cubic HfW₂O₈ (P2₁3) / ML-evGW0 / estimated electronic band gap 6.76 eV
rhombohedral Ca₃InN₃ (R3̄) / ML-r2SCAN meta-GGA / static dielectric constant ε0 15.9
(131) orthorhombic Li₃InP₂ surface (Cmce) / ML-r2SCAN meta-GGA / ionization energy 4.15 eV
(101̄0) trigonal Ca₂Mn₂Cu₄SiBi₂ surface (P321) / an ML model of the study of adsorption in HSE06+D4 (starting from r2SCAN's structures) / OH adsorption energy (HSE06+D4) -1.47 eV
diamond (110)–C₄₉-TiSi₂ interface / ML-r2SCAN with HSE06 band edges (remark: this method failed a lab check) / electron Schottky barrier 4.23 eV
triclinic RbGdP₂S₆ (P1̄) / ML-HSE06 hybrid DFT / estimated electronic band gap 3.58 eV
C11H6Na2N6O (Ima2) / ML-HSE06 hybrid DFT / estimated electronic band gap 4.29 eV
monoclinic Sc₆Ge₂BiSe₃ (C2/m) / ML-DFT (PBEsol) / modulus of rigidity (G) 48.8 GPa